## amorphous Ta54Zr37Y9 oxide
ML-r2SCAN+rVV10 results
remark: a learned potential made the glass
gravimetric density: 6.89 g/cm^3

## orthorhombic RbMg$_{2}$Se$_{3}$ (Cmcm, No. 63)
ML-r2SCAN+rVV10 and HSE06 results
static dielectric constant κ: 9.0

## Y3CSb (P4/mbm), (110) surface
ML-DFT (r2SCAN) results
work function: 2.89 eV

## triclinic TiNbSbO$_{6}$ (P-1, No. 2)
ML-GW (G₀W₀@r2SCAN) results
predicted VBM–CBM gap: 3.96 eV